{"compound": "BaIn₂Ge₂", "space_group": "P3̄m1", "method": "ML-PBEsol", "intrinsic resistivity at 300 K [uOhm cm]": 63}
{"compound": "Sn₂Ni₂Te", "space_group": "R3̄m", "method": "ML-r2SCAN", "intrinsic resistivity at 300 K [uOhm cm]": 17.2}